Estimates, from a fitted model

# ML-estimated bulk modulus [GPa]; ML-estimated Debye temperature θ_D [K]; ML-estimated highest zone-centre phonon frequency [cm⁻¹]; ML-estimated point of fusion [K]
NNbRh: 280 417 575 1900
KPrFe4As4: 63 276 293 1500
Ga2CuSb3: 60 271 226 790
HfNbZrPt: 160 227 219 2000
HoCoZr5: 80 223 213 1300
BaCa2As2: 36 247 206 1800
Ba2.9Sr0.1WPO8.5: 70 303 1125 1700
SrRu0.87Mn0.13O3: 170 408 682 1800
monoclinic In9Pd2 (P21/c): 62 190 167 590
cubic LaOs4Ge12 (Im-3): 140 338 290 1600
K2SeS4: 16 204 455 570
cubic Nb0.9Ti0.1HfSb (F-43m): 130 276 263 2100
Ba2GaSbO6: 170 488 728 1900
GdAl12Ru4: 130 442 420 1700
DyZnGeSb3: 57 232 218 1000
PrB5.57O0.3: 180 717 1201 2800
RbCuF3: 49 303 485 1100
B5BiH2O10: 52 435 2339 950
ClSSb: 24 186 338 640
RuSnPt: 190 242 217 1500
Sr2Cr4TeAg2O11: 120 397 718 1600
cubic MgH (Fm-3m): 44 561 906 890
Ir0.603Pt0.067Se2: 80 247 259 1300
SiNiO3: 140 663 1001 1800
Tm(FeSb3)4: 90 302 260 1200
HoNbS4: 78 286 417 1600
CaDy2Al2O7: 190 605 757 2100
LuSe12: 19 161 277 640
GaAl2Te1.5Ni1.5: 65 277 378 1100
CuFe2: 140 381 288 1300
Fe0.0539In0.4851Nb3Te4: 74 210 274 1600
KTbO2: 90 394 463 2200